Machine-learning estimates for materials that may not exist (not simulated directly):

[ML-r2SCAN] Ba2WO4 (space group I41/acd): vibrational Helmholtz energy A_vib at 50 K = 49 meV per atom
[ML-r²SCAN+U] tetragonal Ba₂YFe₃O₈ (space group P4/mmm, tetragonal): vibrational Helmholtz energy A_vib at 50 K = 56 meV per atom
[ML-r2SCAN] SnNiSi (space group Pnma): vibrational Helmholtz energy A_vib at 50 K = 36 meV per atom
[ML-r2SCAN] tetragonal Ca₂Cu₂ZnO₂Te₂ (space group I4/mmm, tetragonal): vibrational Helmholtz energy A_vib at 50 K = 33 meV per atom
[ML-r2SCAN] hexagonal AlSbP₂ (space group P6̄2m, hexagonal): vibrational Helmholtz energy A_vib at 50 K = 44 meV per atom
[ML-r2SCAN] orthorhombic Ti₇TaCd₈ (space group Amm2, orthorhombic): vibrational Helmholtz energy A_vib at 50 K = 26 meV per atom
[ML-r²SCAN+rVV10] monoclinic Sr₁₀Tl₂Sn₃Se₁₄ (space group C2/m, monoclinic): vibrational Helmholtz energy A_vib at 50 K = 18 meV per atom
[ML-r2SCAN] tetragonal KNaEuTaO₅ (space group P4/nmm, tetragonal): vibrational Helmholtz energy A_vib at 50 K = 56 meV per atom
[ML-r2SCAN] trigonal EuZnB₅O₁₀ (space group P31m, trigonal): vibrational Helmholtz energy A_vib at 50 K = 114 meV per atom
[ML-r²SCAN+rVV10] orthorhombic Rb₂AgTaSe₄ (space group Fddd, orthorhombic): vibrational Helmholtz energy A_vib at 50 K = 19 meV per atom
[ML-r2SCAN] rhombohedral Na₂CN (space group R3̄m, rhombohedral): vibrational Helmholtz energy A_vib at 50 K = 66 meV per atom
[ML-r²SCAN+rVV10] Ba2ZrSe4 (space group I213): vibrational Helmholtz energy A_vib at 50 K = 20 meV per atom
[ML-r2SCAN] tetragonal W₃Ga (space group P4/mmm, tetragonal): vibrational Helmholtz energy A_vib at 50 K = 30 meV per atom
[ML-r2SCAN] La14Zr8InFe14Pt (space group Pm): vibrational Helmholtz energy A_vib at 50 K = 21 meV per atom
[ML-r²SCAN+U] rhombohedral ScCa₂VO₆ (space group R3̄c, rhombohedral): vibrational Helmholtz energy A_vib at 50 K = 63 meV per atom
[ML-r2SCAN] hexagonal barium metavanadate (space group P6₃/mcm, hexagonal): vibrational Helmholtz energy A_vib at 50 K = 69 meV per atom